Estimates for ideal, clean interfaces

Ho (0001)/Ti3SiC2 (0001) by ML-r2SCAN+rVV10 -> interface separation energy 3.77 J/m²
triclinic HfZrO4 (001) [baddeleyite (001)]/Cs2ZrCl6 (100) by ML-r2SCAN+rVV10 -> interface separation energy 0.33 J/m²
rhombohedral CuAlO2 (11-20)/WSe2 (0001) by ML-r2SCAN+rVV10 -> interface separation energy 0.44 J/m²
TiSi2 (021) (Cmcm)/PtTe (0001) by ML-r2SCAN+rVV10 -> interface separation energy 0.88 J/m²
Cu3Sn (021)/Zr2Se (010) by ML-r2SCAN+rVV10 -> interface separation energy 2.49 J/m²
Pd (111)/antifluorite-structured Li2O (110) interface by ML-r2SCAN+rVV10 (remark: this method failed a lab check: a work of adhesion's change between two substrates) -> work of interfacial separation per unit area 1.39 J/m²
P-3m1 Ti2O(0001) on P-4m2 HgCdTe2(100) [zincblende (110)] by ML-r2SCAN+rVV10 (remark: this method failed a lab check: work of separation) -> interface separation energy 2.4 J/m²
zinc-blende BN (111)B/cubic C (111) by ML-r2SCAN+rVV10 -> interface separation energy 4.96 J/m²